Estimates, from a fitted model

Columns: ML-estimated band gap [eV]; ML-estimated atomic volume [Å³]; ML-estimated thermal conductivity [W/(cm K)]; ML-estimated shear modulus [GPa]; ML-estimated formation enthalpy per atom [eV per atom]
ScTl0.98Cu0.02Se2 = 0.9 25.5 0.0110 25.6 -1.36
Zn0.7Mg0.3WO4 = 3.9 11.15 0.0276 56 -2.26
La0.8Y0.2H3 = 2.1 11.00 0.0334 43.1 -0.61
As2 Se6 Sr1 Zr1 = 1.1 26.0 0.0077 17.1 -0.96
Fe3 O9 P2 = 1.2 11.22 0.057 54 -2.11
HfS0.67Se1.33 = 1.4 24.1 0.050 25.6 -1.59
Cu0.9Eu0.1AlBr4 (P-42c, #112) = 4.1 30.0 0.0069 8.0 -1.21
Te3P2 (C2/m) = 1.0 27.3 0.0177 17.3 0.04
Sb0.21Bi0.79SeI = 1.4 32.1 0.0059 10.9 -0.34
As2 La1 Mn2 = 0.44 20.9 0.0273 34.5 -0.90
InSn3Ge2Bi3Se14 = 0.9 26.7 0.0054 16.7 -0.41
La2 P4 S16 Sr3 (Pbcn, #60) = 3.4 24.2 0.0098 18.0 -1.38
Zr0.188Ba1.692Ru15Te32 = 0.30 23.7 0.0251 51 -0.46
Ag4 Na2 O3 = 1.9 15.92 0.0144 17.0 -0.68
Co1 P1 Se3 = 1.4 21.4 0.052 20.1 -0.31
Cu1 O10 Se2 Tl6 = 2.3 18.22 0.0086 13.3 -0.88